Surrogate-model predictions for materials that may not exist

compound  space group  functional  hole density-of-states effective mass [m₀]
LiUO2(SbO4)  P-1  ML-DFT-r2SCAN  7.3